Surrogate-model predictions (not simulated directly):

When ZrPtSi in F4̄3m (temperature: 300 K) is calculated with ML-r2SCAN, the lattice thermal conductivity κ_pure of isotopically pure material is 20.4 W/m-K.

When NaPa₃O₈(112) surface in I4/mmm is calculated with ML-r2SCAN, the ionization potential (IP) is 6.74 eV.

When tetragonal ZrO₂ (001)/CaI₂ (0001) is calculated with ML-r2SCAN+rVV10 (remark: this method failed a lab check), the W_sep is 0.23 J m⁻².

When Lu2MgO4 in Fd-3m (at 300 K) is calculated with ML-r2SCAN, the lattice thermal conductivity κ_pure of isotopically pure material is 17.3 W/m-K.

We ran ML-r2SCAN+rVV10 on Au (111)/Ba₄Sb₂O (001) (remark: this method failed a lab check) and found that its W_sep is 1.22 J m⁻².

We ran ML-r2SCAN with hybrid band edges on amorphous Al₀.₅Ca₀.₅Te₀.₇₆N₀.₃₃ deposited on 4H-SiC (remark: a learned potential made the glass; this method failed a lab check) and found that its electron injection barrier is 0.37 eV.

When Sr₃AsBr₃ in I4₁32 (temperature: 300 K) is calculated with ML-r2SCAN+rVV10, the lattice thermal conductivity κ_pure of isotopically pure material is 1.19 W/m-K.

We ran ML-BEEF-vdW, on RPBE's structures on Pd₂AgBi(011) surface in Pmma and found that its BEEF-vdW hydrogen adsorption energy E_ads is -0.11 eV.